This document contains no calculations or measurements, only machine-learned estimates of what each named method would give. Some random noise has been added.

In this work, the binding energy (separated minus paired, all defects neutral) for a complex of Ta on a host lattice site and interstitial C at nearest-neighbour separation in Ge at the ML-HSE06 level is 2.85 eV.
What does ML-HSE06 give for the pair dissociation energy (energy needed to split the neutral pair into isolated neutral defects) of the As-on-O substitution as a nearest neighbour of an interstitial N atom in β-Ga2O3? about 1.34 eV.
Here the solute segregation energy (energy with the dopant at its preferred interface site less that with it in the semiconductor) for LaGa2 on Si(110) with an extra Li atom between lattice sites at the interface (remark: an idealized interface) is given by ML-r2SCAN as -0.9 eV.
The binding energy (drop in energy from two distant neutral defects to one neutral pair) for Ta occupying one Si site and interstitial O side by side in SiGe (F-43m), according to ML-HSE06, is about 1.6 eV.
Note on Au(111) bonded to fluorite-type SrF2(111) with Cl at 9.9 atoms per nm² in between (remark: not checked against measurements): film-substrate work of separation (including relaxation, with the impurity remaining on the surface where it is more stable) with ML-r2SCAN is 0.1 J/m2.
For the H_i defect at the plane of contact between Y5Ge3 (Mn5Si3 type) and Si(111) (remark: an idealized interface), we find the ML-r2SCAN segregation energy to be about -1.30 eV.
